According to ML-r2SCAN shifted to the HSE06 gap + SOC, NaCdAlF6 [P6322] has an estimated energy difference ΔE (absorption onset minus band gap) of 0.491 eV.